{"formula": "Ca2Rh2In", "sg": "Immm", "xc": "ML-DFT (r2SCAN)", "localized surface plasmon resonance quality factor −ε1/ε2 at 633 nm": 0.10}
{"formula": "La2SiGeO7", "sg": "Ccc2", "xc": "ML-hybrid DFT (HSE06)", "predicted direct band gap [eV]": 5.86}
{"formula": "InGaSe3", "sg": "Cc, no. 9", "xc": "ML-hybrid DFT (HSE06)", "refractive index (RI)": 2.57}
{"formula": "MnNiRh2", "sg": "P4/mmm, no. 123", "xc": "ML-DFT (r2SCAN)", "reflectivity (650 nm) [%]": 66.6}
{"formula": "CaSiIn3", "sg": "I4mm, no. 107", "xc": "ML-DFT (r2SCAN)", "ρλ [×10⁻¹⁶ Ω m²]": 21.1}
{"formula": "In8Cd8Rb7KP16", "sg": "Pna21, no. 33", "xc": "ML-r2SCAN+rVV10", "elastic stiffness constant C66 [GPa]": 22.1}
{"formula": "Ag7Y8LiTe4Se12", "sg": "I-4m2, no. 119", "xc": "ML-r2SCAN+rVV10 and r2SCAN", "h⁺ polaron eff. mass [m_e]": 0.61}
{"formula": "Ca3SnO8", "sg": "Cm, no. 8", "xc": "ML-r2SCAN+U and HSE06", "maximum longitudinal piezoelectric stress coefficient [C/m²]": 0.52}